Machine-learning estimates, not calculations

{"compound": "Si2N2O", "system": "Ag in interstitial configuration in the +2 charge state, orthorhombic", "method": "ML-r2SCAN", "activation energy for migration [eV]": 0.66}
{"compound": "BAs", "space_group": "F-43m", "system": "Br(i) in the +3 charge state, zinc-blende", "method": "ML-predicted HSE06", "diffusion barrier [eV]": 2.39}
{"compound": "ZrO2", "system": "Au(i) in the +1 charge state, tetragonal", "method": "estimated r2SCAN", "diffusion barrier [eV]": 1.5}
{"compound": "β-Si3N4", "space_group": "P63/m", "system": "calcium atom occupying a silicon site next to scandium replacing a silicon atom", "method": "ML-estimated HSE06", "remark": "shallow levels aren't counted", "charge transition level (-1/-2) below the conduction band minimum [eV]": 3.87}
{"compound": "wurtzite AlN", "system": "Fe at an Al site paired with a N atom at an interstitial site", "method": "surrogate HSE06", "binding energy (positive if they attract) (Fe_Al(0) + N_i(-1) → Fe_Al–N_i(-1)) [eV]": 0.95}
{"compound": "GaP", "system": "0 state of diffusing Ge interstitials, zinc-blende", "method": "estimated r2SCAN", "activation energy for migration [eV]": 0.78}
{"compound": "cubic Sc2O3", "space_group": "Ia-3", "system": "one Zn atom in place of a host Sc atom and an extra H atom between lattice sites side by side", "method": "estimated HSE06", "remark": "shallow levels aren't counted", "(+2/+1) level measured from the valence band maximum [eV]": 0.41}
{"compound": "ZrSiO4", "system": "Hf(i)(+4), zircon-type", "method": "ML-estimated r2SCAN", "migration barrier [eV]": 1.08}
{"compound": "ZnTe", "system": "La_Zn–V_Zn pair with charge -1, zinc-blende", "method": "ML-predicted r2SCAN", "migration barrier [eV]": 1.63}
{"compound": "diamond-cubic Ge", "system": "nearest-neighbour configuration of a single C interstitial and S substituting for Ge", "method": "ML-predicted HSE06", "remark": "shallow levels aren't counted", "+1/0 thermodynamic level (from VBM) [eV]": 0.01}
{"compound": "zinc-blende GaAs", "system": "interstitial O atom with Mo at a site normally held by Ga as its nearest neighbour", "method": "ML-HSE06", "energy lowering upon pairing, Mo_Ga(+1) + O_i(0) → Mo_Ga–O_i(+1) [eV]": 0.24}
{"compound": "HfO2", "space_group": "Pca21", "system": "Ti(i) with charge +3, polar orthorhombic", "method": "ML-predicted r2SCAN", "migration enthalpy [eV]": 2.72}
{"compound": "bixbyite In2O3", "space_group": "Ia-3", "system": "nearest-neighbor pair of an extra, interstitial Fe atom and B replacing an In atom", "method": "ML-HSE06", "binding energy for B_In(0) + Fe_i(+3) → B_In–Fe_i(+3) [eV]": 1.34}
{"compound": "corundum (Al2O3)", "system": "complex of fluorine at an oxygen site and a Mn_i interstitial", "method": "ML-HSE06", "binding energy (attraction positive) for F_O(-1) + Mn_i(0) → F_O–Mn_i(-1) [eV]": 1.79}
{"compound": "ZnO", "system": "Fe atom at an interstitial site in charge state +2, wurtzite", "method": "ML-predicted r2SCAN", "activation energy for migration [eV]": 0.67}
{"compound": "sphalerite (ZnS)", "system": "complex of Fe on the Zn site and a Fe atom at an interstitial site", "method": "surrogate HSE06", "remark": "shallow levels aren't counted", "(0/-1) level measured from the valence band maximum [eV]": 3.3}
{"compound": "wurtzite GaN", "system": "As_N-Cu_i pair", "method": "ML-predicted HSE06", "binding energy of the pair in charge state +1 [eV]": 0.33}
{"compound": "Hf0.5Zr0.5O2 in hafnia's polar orthorhombic form, with Hf and Zr in alternate (001) planes", "system": "Be on Zr's site next to Be on Zr's site", "method": "estimated HSE06", "binding energy (attraction positive) for Be_Zr(0) + Be_Zr(0) → Be_Zr–Be_Zr(0) [eV]": 2.13}
{"compound": "α-quartz SiO2", "system": "As on Si's site next to interstitial Cu", "method": "ML-estimated HSE06", "remark": "shallow levels aren't counted", "ε(+2/+1) − E_V [eV]": 2.25}
{"compound": "ceria (CeO₂)", "space_group": "Fm3̄m", "system": "vanadium interstitial next to the nickel interstitial", "method": "ML-estimated hybrid DFT (HSE06)", "remark": "shallow levels aren't counted", "E(0/-) - E_VBM [eV]": 3.26}
{"compound": "SiGe, ordered as zinc blende (the real alloy is random)", "system": "interstitial C atoms in the +2 charge state", "method": "estimated HSE06", "hopping barrier for long-range diffusion [eV]": 0.89}
{"compound": "4H-SiC", "system": "Al on C's site next to Se on C's site", "method": "ML-predicted HSE06", "remark": "shallow levels aren't counted", "transition level above valence band (0/-1) [eV]": 2.91}
{"compound": "C", "space_group": "Fd-3m", "system": "F occupying one C site directly beside the O_C substitutional defect", "method": "estimated HSE06", "remark": "shallow levels aren't counted", "ε(+1/0) above the valence band maximum [eV]": 2.75}
{"compound": "Si-I", "system": "C substituting for Si and the Co interstitial side by side", "method": "surrogate HSE06", "binding energy for all-neutral constituents [eV]": 0.08}
{"compound": "cubic Y2O3", "space_group": "Ia-3", "system": "single W atom replacing Y with Cu at an interstitial site as its nearest neighbour", "method": "surrogate HSE06", "remark": "shallow levels aren't counted", "location of ε(+2/+1) above the valence band edge [eV]": 4.06}
{"compound": "crystalline InGaZnO4, with Ga and Zn ordered in rows", "system": "substitutional P on the Ga sublattice paired with S in place of one O atom", "method": "surrogate HSE06", "binding energy (positive if they attract) (P_Ga(+2) + S_O(+4) → P_Ga–S_O(+6)) [eV]": -1.94}
{"compound": "litharge-type SnO", "system": "one Ti atom in place of a host Sn atom directly beside Al substituting for Sn", "method": "ML-predicted HSE06", "neutral binding energy [eV]": -0.02}
{"compound": "wurtzite BeO", "space_group": "P63mc", "system": "complex of Cl in place of one O atom and a N atom occupying an O site", "method": "estimated HSE06", "remark": "shallow levels aren't counted", "location of ε(+1/0) above the valence band edge [eV]": 2.23}
{"compound": "bulk 2H-MoS2", "system": "Cl_S-Be_i pair", "method": "ML-HSE06", "remark": "shallow levels aren't counted", "thermodynamic charge transition level (+2/+1) from the valence band [eV]": 0.42}
{"compound": "CdTe", "space_group": "F-43m", "system": "+2 state of Mn on interstitial sites, zinc-blende", "method": "surrogate HSE06", "energy barrier for diffusion (excluding formation) [eV]": 0.6}
{"compound": "bulk hexagonal BN", "system": "silicon substituting for boron paired with a fluorine interstitial", "method": "ML-estimated HSE06", "complex binding energy for total charge -2 [eV]": 0.19}
{"compound": "cuprite (Cu2O)", "system": "Li_Cu-H_i pair", "method": "surrogate HSE06", "fixed-charge binding energy for Li_Cu(0) + H_i(-1) → Li_Cu–H_i(-1) [eV]": 0.21}